{"compound": "TlMn3AuTe4", "space_group": "Ima2", "method": "ML-evGW0", "predicted band gap [eV]": 2.02}
{"compound": "Fr3Cr2I8", "space_group": "R-3m", "method": "ML-HSE", "predicted band gap [eV]": 0.00}